Machine-learning estimates, not calculations

With estimated HSE06 hybrid DFT, we obtain for Re on C's site next to interstitial C in C (Fd-3m) (remark: shallow levels aren't counted) a transition level above valence band (0/-1) of 3.9 eV.
With surrogate HSE06 hybrid DFT, we obtain for an interstitial copper atom neighboring an interstitial nitrogen atom in 4H-silicon carbide (remark: shallow levels aren't counted) a transition level above valence band (+1/0) of 1.13 eV.
Calculations on an indium substitutional on strontium neighboring a strontium-site vacancy in antiferrodistortive strontium titanate with ML-estimated HSE06 hybrid DFT (remark: shallow levels aren't counted) yield a transition level above valence band (+1/-1) of 0.64 eV.
With ML-estimated HSE06 hybrid DFT, we obtain for a phosphorus substitutional on nitrogen neighboring a titanium substitutional on silicon in beta-silicon nitride (No. 176) (remark: shallow levels aren't counted) a transition level above valence band (0/-1) of 3.59 eV.
Calculations on a carbon substitutional on gallium neighboring the gallium self-interstitial in β-gallium oxide with estimated HSE06 hybrid DFT (remark: shallow levels aren't counted) yield a transition level above valence band (+1/0) of 3.85 eV.
Calculations on K on Hf's site next to a vacancy of Hf in monoclinic HfO2 (P21/c) with ML-estimated HSE06 hybrid DFT (remark: shallow levels aren't counted) yield a transition level above valence band (-5/-7) of 3.08 eV.
Calculations on In on Ti's site next to Nb on Ti's site in anatase TiO2 (I41/amd) with ML-estimated HSE06 hybrid DFT (remark: shallow levels aren't counted) yield a transition level above valence band (+1/0) of 0.74 eV.
With estimated HSE06 hybrid DFT, we obtain for a niobium substitutional on magnesium neighboring an oxygen-site vacancy in magnesium oxide (remark: shallow levels aren't counted) a transition level above valence band (+4/+3) of 1.69 eV.